Estimated by a model fitted to DFT

rutile SnO<sub>2</sub> (P4<sub>2</sub>/mnm, no. 136), (Cl<sub>O</sub> + Sc<sub>Sn</sub>) complex by ML-predicted HSE06 hybrid DFT → pairing energy for Cl<sub>O</sub><sup>+</sup> + Sc<sub>Sn</sub><sup>0</sup> -> (Cl<sub>O</sub>-Sc<sub>Sn</sub>)<sup>+</sup> (isolated defects minus complex) 0.75 eV
cubic Sc<sub>2</sub>O<sub>3</sub> (Ia-3, no. 206), (Fe<sub>Sc</sub> + H<sub>i</sub>) complex by surrogate HSE06 hybrid DFT → pairing energy for Fe<sub>Sc</sub><sup>0</sup> + H<sub>i</sub><sup>+</sup> -> (Fe<sub>Sc</sub>-H<sub>i</sub>)<sup>+</sup> (isolated defects minus complex) 0.18 eV
3C-GaP, (Cl<sub>P</sub> + Mg<sub>Ga</sub>) complex by surrogate HSE06 hybrid DFT → pairing energy for neutral pair from neutral constituents (isolated defects minus complex) 2.57 eV
zinc blende InP, (Cl<sub>P</sub> + F<sub>P</sub>) complex by surrogate HSE06 hybrid DFT → pairing energy for Cl<sub>P</sub><sup>+</sup> + F<sub>P</sub><sup>0</sup> -> (Cl<sub>P</sub>-F<sub>P</sub>)<sup>+</sup> (isolated defects minus complex) 0.79 eV
C (Fd-3m), In on C's site next to interstitial Co by ML-HSE06 hybrid DFT → pairing energy for E<sub>F</sub> at the CBM (isolated defects minus complex) 0.43 eV
monoclinic ZrO<sub>2</sub>, (Si<sub>Zr</sub> + W<sub>Zr</sub>) complex by ML-predicted HSE06 hybrid DFT → pairing energy for Si<sub>Zr</sub><sup>0</sup> + W<sub>Zr</sub><sup>2+</sup> -> (Si<sub>Zr</sub>-W<sub>Zr</sub>)<sup>2+</sup> (isolated defects minus complex) 0.68 eV
cubic Y<sub>2</sub>O<sub>3</sub> (Ia-3, no. 206), (I<sub>O</sub> + Sc<sub>Y</sub>) complex by ML-predicted HSE06 hybrid DFT → pairing energy for I<sub>O</sub><sup>2+</sup> + Sc<sub>Y</sub><sup>0</sup> -> (I<sub>O</sub>-Sc<sub>Y</sub>)<sup>2+</sup> (isolated defects minus complex) 0.77 eV
fluorite CaF<sub>2</sub>, (As<sub>Ca</sub> + Y<sub>Ca</sub>) complex by surrogate HSE06 hybrid DFT → pairing energy for As<sub>Ca</sub><sup>+</sup> + Y<sub>Ca</sub><sup>+</sup> -> (As<sub>Ca</sub>-Y<sub>Ca</sub>)<sup>2+</sup> (isolated defects minus complex) -0.12 eV
monoclinic InGaZnO<sub>4</sub> (P2/m, no. 10), (Zr<sub>In</sub> + O<sub>i</sub>) complex, ordered alloy by surrogate HSE06 hybrid DFT → pairing energy for neutral pair from neutral constituents (isolated defects minus complex) 0.67 eV
baddeleyite-type HfO<sub>2</sub>, (H<sub>i</sub> + Hf<sub>i</sub>) complex by ML-predicted HSE06 hybrid DFT → pairing energy for H<sub>i</sub><sup>+</sup> + Hf<sub>i</sub><sup>4+</sup> -> (H<sub>i</sub>-Hf<sub>i</sub>)<sup>5+</sup> (isolated defects minus complex) -0.66 eV
wurtzite ZnO, (As<sub>Zn</sub> + S<sub>O</sub>) complex by ML-HSE06 hybrid DFT → pairing energy for As<sub>Zn</sub><sup>2+</sup> + S<sub>O</sub><sup>0</sup> -> (As<sub>Zn</sub>-S<sub>O</sub>)<sup>2+</sup> (isolated defects minus complex) 0.13 eV
wurtzite AlN (P6<sub>3</sub>mc, no. 186), (S<sub>N</sub> + Sr<sub>Al</sub>) complex by ML-predicted HSE06 hybrid DFT → pairing energy for S<sub>N</sub><sup>+</sup> + Sr<sub>Al</sub><sup>-</sup> -> (S<sub>N</sub>-Sr<sub>Al</sub>)<sup>0</sup> (isolated defects minus complex) 0.56 eV
α-SnO (P4/nmm), P on Sn's site next to interstitial Cu by ML-HSE06 hybrid DFT → pairing energy for E<sub>F</sub> at midgap (isolated defects minus complex) 0.49 eV
zinc-blende ZnTe, K incorporated on the Zn sublattice next to Re incorporated on the Zn sublattice by estimated HSE06 hybrid DFT → pairing energy for K<sub>Zn</sub><sup>-</sup> + Re<sub>Zn</sub><sup>+</sup> -> (K<sub>Zn</sub>-Re<sub>Zn</sub>)<sup>0</sup> (isolated defects minus complex) 0.46 eV
diamond cubic Si (Fd-3m), interstitial Co next to interstitial Si by ML-estimated HSE06 hybrid DFT → pairing energy for Co<sub>i</sub><sup>+</sup> + Si<sub>i</sub><sup>0</sup> -> (Co<sub>i</sub>-Si<sub>i</sub>)<sup>+</sup> (isolated defects minus complex) 1.04 eV
wurtzite GaN (P63mc), interstitial Cu next to interstitial Fe by ML-predicted HSE06 hybrid DFT → pairing energy for Cu<sub>i</sub><sup>+</sup> + Fe<sub>i</sub><sup>2+</sup> -> (Cu<sub>i</sub>-Fe<sub>i</sub>)<sup>3+</sup> (isolated defects minus complex) -0.43 eV
quartz (SiO<sub>2</sub>) (P3<sub>2</sub>21, no. 154), (C<sub>i</sub> + Na<sub>i</sub>) complex by ML-estimated HSE06 hybrid DFT → pairing energy for E<sub>F</sub> at midgap (isolated defects minus complex) 0.48 eV
zinc blende Si<sub>0.5</sub>Ge<sub>0.5</sub> (F-43m, no. 216), (H<sub>Ge</sub> + V<sub>Ge</sub>) complex, ordered alloy by ML-estimated HSE06 hybrid DFT → pairing energy for E<sub>F</sub> at the CBM (isolated defects minus complex) 0.19 eV
β-Si3N4 (P63/m), Zn on Si's site next to interstitial H by ML-predicted HSE06 hybrid DFT → pairing energy for Zn<sub>Si</sub><sup>-</sup> + H<sub>i</sub><sup>+</sup> -> (Zn<sub>Si</sub>-H<sub>i</sub>)<sup>0</sup> (isolated defects minus complex) 1.26 eV
4H-SiC, (Ge<sub>Si</sub> + S<sub>Si</sub>) complex by estimated HSE06 hybrid DFT → pairing energy for Ge<sub>Si</sub><sup>0</sup> + S<sub>Si</sub><sup>0</sup> -> (Ge<sub>Si</sub>-S<sub>Si</sub>)<sup>0</sup> (isolated defects minus complex) 0.04 eV
α-Al2O3 (R-3c), In on Al's site next to interstitial Cu by ML-estimated HSE06 hybrid DFT → pairing energy for In<sub>Al</sub><sup>0</sup> + Cu<sub>i</sub><sup>3+</sup> -> (In<sub>Al</sub>-Cu<sub>i</sub>)<sup>3+</sup> (isolated defects minus complex) 0.09 eV
2H-WSe<sub>2</sub>, (C<sub>i</sub> + Se<sub>i</sub>) complex by ML-predicted HSE06 hybrid DFT → pairing energy for C<sub>i</sub><sup>0</sup> + Se<sub>i</sub><sup>0</sup> -> (C<sub>i</sub>-Se<sub>i</sub>)<sup>0</sup> (isolated defects minus complex) 0.83 eV
rutile TiO<sub>2</sub> (P4<sub>2</sub>/mnm, no. 136), (V<sub>Ti</sub> + Na<sub>i</sub>) complex by ML-HSE06 hybrid DFT → pairing energy for V<sub>Ti</sub><sup>3-</sup> + Na<sub>i</sub><sup>+</sup> -> (V<sub>Ti</sub>-Na<sub>i</sub>)<sup>2-</sup> (isolated defects minus complex) 0.87 eV
quartz-type GeO<sub>2</sub>, (La<sub>Ge</sub> + Mo<sub>Ge</sub>) complex by ML-HSE06 hybrid DFT → pairing energy for La<sub>Ge</sub><sup>0</sup> + Mo<sub>Ge</sub><sup>2+</sup> -> (La<sub>Ge</sub>-Mo<sub>Ge</sub>)<sup>2+</sup> (isolated defects minus complex) 0.84 eV